Machine-learning estimates, not calculations

Formula	Method	Remark	Work of separation [J/m²]
NbAs(001) on a Pd₃Te₂(010) substrate	ML-predicted r2SCAN+rVV10	-	3.1
HoMg(100) on a PtGe₂(110) substrate	ML-predicted r2SCAN+rVV10	-	3.07
P-3m1 AgScSe2(10-10) on F-43m GaP(111)B	ML-predicted r2SCAN+rVV10	-	0.99
LiBr(100) on a ZnSe(100) substrate	ML-predicted r2SCAN+rVV10	-	0.54
Pb(001) in contact with V-terminated VB₂(0001) (aluminium diboride structure)	ML-predicted r2SCAN+rVV10	this method has passed no lab check, and failed one on pairs that react	2.7
YRh₂(110) on a BaZrO₃(110) substrate	ML-predicted r2SCAN+rVV10	this method failed a lab check: work of separation	1.92
F-43m GaAs(110) on P63/mmc AgCoO2(10-10)	ML-predicted r2SCAN+rVV10	-	0.97
P6/mmm YSi2(11-20) on Pnma Sr2Sn(100)	ML-predicted r2SCAN+rVV10	this method failed a lab check: work of separation	0.89
Pnma PtGe(001) on Pnma Ni2Ge(100)	ML-predicted r2SCAN+rVV10	-	2.24
Pbam Ca2SnO4(010) on P3121 GeO2(10-10)	ML-predicted r2SCAN+rVV10	-	2.59
Zr₂Ni(110) on a ZrMo₂(111) substrate	ML-predicted r2SCAN+rVV10	-	5.4
MgI₂(0001) on a SbI₃(0001) substrate	ML-predicted r2SCAN+rVV10	-	0.2
YB₂(101̄0) on a Ca₂Ge(001) substrate	ML-predicted r2SCAN+rVV10	this method failed a lab check: work of separation	2.56
TiAl(101) on MoN(10−10) (δ-MoN structure)	ML-predicted r2SCAN+rVV10	this method has passed no lab check, and failed one on pairs that react	3.42
tetragonal YSi₂(001) on a HfMo₂(100) substrate	ML-predicted r2SCAN+rVV10	-	4.61
R-3m KErTe2(10-14) on Pnma Ca3SiO(100)	ML-predicted r2SCAN+rVV10	-	0.81
PaAs(100) on a TmTl(100) substrate	ML-predicted r2SCAN+rVV10	-	2.15
Co₂MnGa(111) on a BiSe₂(101̄) substrate	ML-predicted r2SCAN+rVV10	this method failed a lab check: work of separation	2.51
Mg(0001) on a Sr₂ZnN₂(001) substrate	ML-predicted r2SCAN+rVV10	this method failed a lab check: work of separation	0.82
P-62m Pt2Ge(10-10) on P41212 SiO2(001)	ML-predicted r2SCAN+rVV10	this method failed a lab check: work of separation	1.76
Zr(0001) on a TmOI(001) substrate	ML-predicted r2SCAN+rVV10	this method failed a lab check: work of separation	0.98
ZrMo₂O₈(001) on an InN(112̄0) substrate	ML-predicted r2SCAN+rVV10	-	0.92
Mo₃Si(110) on a ZnWO₄(010) substrate	ML-predicted r2SCAN+rVV10	this method failed a lab check: work of separation	1.72
Be(0001) on an Ir₂Si(001) substrate	ML-predicted r2SCAN+rVV10	-	3.7
P-3m1 Ta2C(10-10) on Fm-3m ScSe(100)	ML-predicted r2SCAN+rVV10	-	2.85
Fm-3m CaTe(100) on F-43m CdSe(100)	ML-predicted r2SCAN+rVV10	-	0.73
CuZn(110) in contact with HfO₂(100) (polar orthorhombic hafnia structure)	ML-predicted r2SCAN+rVV10	this method failed a lab check: a work of adhesion's change between two substrates	0.96
BaH₂(001) on a LaAsTe(101) substrate	ML-predicted r2SCAN+rVV10	-	0.92
NaYS₂(0001) on a BaCu₂S₂(100) substrate	ML-predicted r2SCAN+rVV10	-	1.13
YPd₃(111) on an Ag₃Sn(001) substrate	ML-predicted r2SCAN+rVV10	-	2.61
Co₂FeAl(110) on a Li₂S(110) substrate	ML-predicted r2SCAN+rVV10	this method failed a lab check: work of separation	1.3
Im-3m W(110) on Fmmm Cs2P3(111)	ML-predicted r2SCAN+rVV10	this method failed a lab check: work of separation	1.45